Estimated by a model fitted to DFT

Within ML-estimated HSE06, the nearest-neighbour pair of a single Cr interstitial and the Li interstitial in wurtzite GaN is found to have a pair binding energy (Cr_i(0) + Li_i(+1) → Cr_i–Li_i(+1)) of 0.43 eV.
An Y atom occupying an Al site beside Fe replacing an Al atom in wurtzite AlN (P63mc) was studied in ML-estimated HSE06, where its energy released by the reaction Fe_Al(0) + Y_Al(0) → Fe_Al–Y_Al(0) equals 0.09 eV.
Within ML-predicted HSE06, an arsenic atom occupying a hafnium site beside aluminum in place of one hafnium atom in monoclinic HfO2 is found to have a pair binding energy at total charge -2 of 0.11 eV.
Within surrogate HSE06, the Y-on-Al substitution paired with Nb substituting for Al at nearest-neighbour distance in α-Al2O3 is found to have a binding energy of the pair in charge state 0 of 0.31 eV.
Within ML-predicted HSE06, La on Zr's site next to interstitial Li in baddeleyite (ZrO2) is found to have an energy released by the reaction La_Zr(0) + Li_i(+1) → La_Zr–Li_i(+1) of 0.2 eV.
The first-neighbour pair formed by Cl at an interstitial site and the Sb-on-Si substitution in 4H-SiC was studied in ML-estimated HSE06, where its fixed-charge binding energy for Sb_Si(+1) + Cl_i(-1) → Sb_Si–Cl_i(0) equals 0.55 eV.